Surrogate-model predictions (not calculations)

Crystal & Space group & Case & Functional & Remark & Result \\
\hline
Al (001) in contact with tetragonal zirconia-type ZrO2 (001) & - & - & ML-r²SCAN+rVV10 & this method failed a lab check & work of separation 1.20 J/m² \\
C10H17 & P-1 & (100) face, from the bulk band edges & ML-DFT-HSE06 & - & ionization energy 5.29 eV \\
Li2ThGe2 & I4/mmm & (001) face & an ML model of the study of adsorption in HSE06 (starting from r²SCAN's structures) & - & adsorption energy of O by HSE06 -2.20 eV \\
PtMoF6 & C2/m & - & ML-r²SCAN+rVV10 & without LO-TO splitting & highest zone-center phonon 652 cm⁻¹ \\